These calculated values have been blurred a little, so none is exact

approximate HSE06 hybrid DFT run on quartz (SiO2) (space group P3221, #154), O monovacancy adjacent to B substituting for Si (V(O)–B(Si)) finished: binding energy Eb (positive if bound) for EF at midgap = 2.19 eV
approximate HSE06 hybrid DFT run on alpha-Al2O3 (space group R-3c, #167), Ti substituting for Al adjacent to Ca substituting for Al (Ti(Al)–Ca(Al)) finished: binding energy Eb (positive if bound) for EF at midgap = 0.56 eV
approximate HSE06 hybrid DFT run on wurtzite ZnO (space group P63mc), Li on Zn's site next to Sn on Zn's site (remark: Li_Zn probably holds its hole too weakly here) finished: binding energy Eb (positive if bound) for EF at midgap = 1.16 eV
approximate HSE06 hybrid DFT run on wurtzite AlN (space group P63mc, #186), Be substituting for Al adjacent to B substituting for Al (Be(Al)–B(Al)) finished: binding energy Eb (positive if bound) for B(Al)[0] + Be(Al)[-] -> (B(Al)–Be(Al))[-] = -0.32 eV
approximate HSE06 hybrid DFT run on monoclinic ZrO2, Ta substituting for Zr adjacent to Si substituting for Zr (Ta(Zr)–Si(Zr)) (remark: some electrons of Si_Zr–Ta_Zr(-2) may be the host's own) finished: (2-/-) thermodynamic transition level above the valence band edge = 4.92 eV
approximate HSE06 hybrid DFT run on cubic Y2O3, H interstitial adjacent to F substituting for O (H(i)–F(O)) finished: binding energy Eb (positive if bound) for F(O)[-] + H(i)[-] -> (F(O)–H(i))[2-] = -0.29 eV
approximate HSE06 hybrid DFT run on monoclinic HfO2 (space group P21/c), Ca on Hf's site next to Zr on Hf's site finished: binding energy Eb (positive if bound) for Ca(Hf)[2-] + Zr(Hf)[0] -> (Ca(Hf)–Zr(Hf))[2-] = 0.24 eV
approximate HSE06 hybrid DFT run on 2H-MoS2, Mo monovacancy adjacent to a Mo monovacancy (V(Mo)–V(Mo)) (remark: v_Mo–v_Mo(-3) may not be converged; v_Mo–v_Mo can rearrange into a lower defect; v_Mo(-3) may not be converged) finished: binding energy Eb (positive if bound) for EF at the CBM = 1.32 eV
approximate HSE06 hybrid DFT run on Si2N2O (space group Cmc21, #36), P substituting for Si adjacent to C substituting for N (P(Si)–C(N)) finished: binding energy Eb (positive if bound) for C(N)[0] + P(Si)[+] -> (C(N)–P(Si))[+] = 0.17 eV
approximate r2SCAN meta-GGA run on wurtzite GaN (space group P63mc, #186), interstitial K (K(i)) diffusion, 1+ charge state finished: Em in the (0 0 1) plane = 0.65 eV
approximate HSE06 hybrid DFT run on 4H-SiC (space group P63mc, #186), Si-on-C antisite adjacent to a C-on-Si antisite (Si(C)–C(Si)) finished: binding energy Eb (positive if bound) for C(Si)[0] + Si(C)[0] -> (C(Si)–Si(C))[0] = 2.48 eV
approximate HSE06 hybrid DFT run on tetragonal SrTiO3, Mg substituting for Ti adjacent to La substituting for Sr (Mg(Ti)–La(Sr)) (remark: sensitive to the host's soft mode; the perfect host can distort, which the reference lacks; the host may rearrange around La_Sr–Mg_Ti(+1)) finished: (-/+) thermodynamic transition level above the valence band edge = 0.7 eV
approximate HSE06 hybrid DFT run on HfSiO4 (space group I41/amd, #141), Y substituting for Hf adjacent to Y substituting for Hf (Y(Hf)–Y(Hf)) finished: binding energy Eb (positive if bound) for EF at the CBM = -0.25 eV
approximate HSE06 hybrid DFT run on HfZrO4 (space group Pc), Al on Hf's site next to Sr on Hf's site, an ordered alloy (remark: the host may rearrange around Al_Hf–Sr_Hf(-1)) finished: (3-/-) thermodynamic transition level above the valence band edge = 2.09 eV
approximate r2SCAN meta-GGA run on ZnTe (space group F-43m), vanadium migration by the interstitial mechanism, zinc-blende, charge +2, unpaired electrons: 3 (remark: The search reached its limit of time before it had tried every likely hop, so a lower path is likelier than usual) finished: three-dimensional migration energy = 1.34 eV
approximate HSE06 hybrid DFT run on cubic In2O3, In monovacancy adjacent to Ga substituting for In (V(In)–Ga(In)) (remark: the host may rearrange around Ga_In–v_In(+1)) finished: (0/+) thermodynamic transition level above the valence band edge = 1.38 eV